## Cu2CdSnSe3S (Cm), neutral Cu vacancy
ML-r2SCAN+rVV10 results
vacancy-induced Δμ_tot: 0.002 Bohr magnetons